Estimates for ideal, clean interfaces

When Ir (111) deposited on RuSi (110) (caesium chloride type) is calculated with estimated r²SCAN+rVV10 (remark: this method has passed no lab check, and failed one on pairs that react), the work of separation is 4.51 J/m².

We ran estimated r²SCAN+rVV10 on Pmmm KAuO2(010) on I-42d CdSnP2(100) and found that its work of separation is 0.24 J/m².

When Fm-3m TiN(100) on Pm-3n V3Ge(100) is calculated with estimated r²SCAN+rVV10, the work of separation is 2.77 J/m².

We ran estimated r²SCAN+rVV10 on Fm-3m Ir2P (100) with an I4/mcm CuAl2 (101) overlayer and found that its work of separation is 5.17 J/m².

We ran estimated r²SCAN+rVV10 on W (110) deposited on V-ended VB2 (0001) (aluminium diboride type) (remark: this method has passed no lab check, and failed one on pairs that react) and found that its work of separation is 6.4 J/m².

When F-43m SiGe (110) with a Fm-3m Rb2Se (110) overlayer is calculated with estimated r²SCAN+rVV10, the work of separation is 0.77 J/m².

When RuAl (110) deposited on YB-ended YB2 (11−21) (aluminium diboride type) is calculated with estimated r²SCAN+rVV10 (remark: this method has passed no lab check, and failed one on pairs that react), the work of separation is 3.85 J/m².

We ran estimated r²SCAN+rVV10 on Cmc21 Bi2SiO5 (100) with a Pm-3m SrTiO3 (100) overlayer and found that its work of separation is 1.9 J/m².

We ran estimated r²SCAN+rVV10 on Al (001) deposited on Na2O (110) (antifluorite type) (remark: this method failed a lab check: a work of adhesion's change between two substrates) and found that its work of separation is 1.52 J/m².

When P63/mmc Ti3AlC2 (0001) with a Fm-3m Rh (111) overlayer is calculated with estimated r²SCAN+rVV10, the work of separation is 6 J/m².

When Fm-3m Be2C (111) with a Pm-3m PrHg (111) overlayer is calculated with estimated r²SCAN+rVV10 (remark: this method failed a lab check: work of separation), the work of separation is 1.27 J/m².

We ran estimated r²SCAN+rVV10 on P63mc PbI2 (0001) with a Pnnm InS (101) overlayer and found that its work of separation is 0.23 J/m².